Q: What does ML-r²SCAN shifted to the HSE06 gap give for V2Zn2SrO8 in R-3m?
A: The n(E ⊥ c) at 589 nm is 2.02.

Task: estimate the ML-r²SCAN+U shifted to the HSE06 gap result for CrSr3O5 in I4/mcm.
Answer: n(E ⊥ c) at 589 nm 1.95

Q: What does ML-r²SCAN shifted to the HSE06 gap give for Rb2ScP4O12 in I-4?
A: The n(E ⊥ c) at 589 nm is 1.58.

Q: What does ML-r²SCAN+U shifted to the HSE06 gap give for Sr2VFe2TeO10 in I4/mmm?
A: The n(E ⊥ c) at 589 nm is 2.12.

Q: What does ML-r²SCAN+U+rVV10 shifted to the HSE06 gap give for Ca3CdCl8 in R-3m?
A: The n(E ⊥ c) at 589 nm is 1.74.

Task: estimate the ML-r²SCAN shifted to the HSE06 gap result for Mg3B7O13F boracite.
Answer: n(E ⊥ c) at 589 nm 1.60

Q: What does ML-r²SCAN shifted to the HSE06 gap + spin-orbit coupling give for K4HgSb2 in R-3m?
A: The n(E ⊥ c) at 589 nm is 2.56.

Q: What does ML-r²SCAN shifted to the HSE06 gap give for CoBa2F5 in I4mm?
A: The n(E ⊥ c) at 589 nm is 1.62.

Task: estimate the ML-r²SCAN+rVV10 shifted to the HSE06 gap result for Tl2ScGaF6 in R-3.
Answer: n(E ⊥ c) at 589 nm 1.95

Q: What does ML-r²SCAN shifted to the HSE06 gap give for Fe3PtNa3O8 in R-3m?
A: The n(E ⊥ c) at 589 nm is 2.27.

Task: estimate the ML-r²SCAN shifted to the HSE06 gap result for AgAl2LiPo2Se2 in I-4.
Answer: n(E ⊥ c) at 589 nm 2.97

Q: What does ML-r²SCAN shifted to the HSE06 gap give for VHgF6 in R-3?
A: The n(E ⊥ c) at 589 nm is 1.69.